A fitted model's guesses for real and hypothetical materials (not calculations).

[ML-r2SCAN+U] C6H20CuMnO16 (#2): volume = 8.63 Å³/atom
[ML-r2SCAN] lithium dysprosium tetraphosphate (#15): volume = 12.1 Å³/atom
[ML-r2SCAN+U] AgPb2Zn2AlW2O12 (#142): volume = 12.7 Å³/atom
[ML-r2SCANh] MgCd11Be4S16 (#121): volume = 22.0 Å³/atom
[ML-r2SCAN] Sr3MnO4 (#47): volume = 15.4 Å³/atom
[ML-r2SCAN] Sr2Pt4ZnSb3 (P-4m2): volume = 22.2 Å³/atom
[ML-r2SCAN] Sr24La8Pb8CN3 (#6): volume = 36.1 Å³/atom
[ML-r2SCAN] La2CoRu3In4 (#115): volume = 21.6 Å³/atom
[ML-r2SCAN] Ru2Ta3 (#139): volume = 16.2 Å³/atom
[ML-r2SCAN] CeAlO2Se (#99): volume = 15.9 Å³/atom
[ML-r2SCAN] Ba10CuB5P12 (#123): volume = 28.3 Å³/atom
[ML-r2SCAN] K3Li4Ba4Zn4InF24 (#215): volume = 13.5 Å³/atom
[ML-r2SCAN+rVV10] SnMo17O36 (#187): volume = 11.1 Å³/atom
[ML-r2SCAN] In2TiWB4O6N4 (#149): volume = 14.3 Å³/atom
[ML-r2SCAN] YbAgSb (#62): volume = 24.4 Å³/atom
[ML-r2SCAN] BaV3Co3NiO9 (#189): volume = 11.2 Å³/atom
[ML-r2SCAN] MgPdZnGa (#216): volume = 15.3 Å³/atom
[ML-r2SCAN] BaRu2Ga9 (#191): volume = 18.9 Å³/atom
[ML-r2SCAN] Sr2Mn3RhSn4 (#183): volume = 24.0 Å³/atom
[ML-r2SCAN] CaY4Sb4Te (#139): volume = 30.5 Å³/atom
[ML-r2SCAN] rubidium orthovanadate (#198): volume = 20.5 Å³/atom
[ML-r2SCAN] Li3Ca5Si7 (#140): volume = 21.4 Å³/atom
[ML-r2SCAN] Pr3ScCd3Co2Pd (#40): volume = 22.4 Å³/atom
[ML-r2SCAN+D4] UVO3(PO4)(SeO4) (P-1): volume = 14.4 Å³/atom